Estimates for ideal, clean interfaces

- Fm-3m NdTe(100) on Fd-3m LaRh2(111): ML-estimated r2SCAN+rVV10 work of separation (WoS) 1.87 J m⁻²
- Pm-3m TiIr3(111) on R-3m PdCoO2(01-15): ML-estimated r2SCAN+rVV10 work of separation (WoS) 3.13 J m⁻²
- R-3m PtCoO2(01-12) on P4/mmm TiAlN2(001) [rock salt (100)]: ML-estimated r2SCAN+rVV10 work of separation (WoS) 2.78 J m⁻²
- film of CdSnP2(110) (I-42d) on GaAs(110) (F-43m): ML-estimated r2SCAN+rVV10 work of separation (WoS) 1.66 J m⁻²